Rb2Co3S4 in Fmmm by ML-DFT (r2SCAN) → predicted least direct gap 1.06 eV
La3YPd4F28 in P-3 by ML-DFT (r2SCAN) → predicted least direct gap 2.61 eV
RbV<sub>2</sub>AgO<sub>6</sub> in No. 63 by ML-hybrid DFT (HSE06) → predicted least direct gap 3.62 eV
Cs<sub>2</sub>HfIBr<sub>5</sub> in No. 107 by ML-r²SCAN+rVV10 → predicted least direct gap 3.04 eV
Rb3LaAc2S6 in C2/m by ML-r²SCAN+rVV10 → predicted least direct gap 3.19 eV
Tl<sub>2</sub>CuBiO<sub>4</sub> in No. 4 by ML-hybrid DFT (HSE06) → predicted least direct gap 2.38 eV
CaSnTe2 in Cmcm by ML-hybrid DFT (HSE06) → predicted least direct gap 0.75 eV
LiUO2(BO3) in P21/c by ML-hybrid DFT (HSE06) → predicted least direct gap 4.00 eV